Rough figures, taken from calculations and perturbed at random

## monoclinic HfO2, C on O's site next to Ca on Hf's site
approximate HSE06 results
transition level above valence band (0/-1): 3.62 eV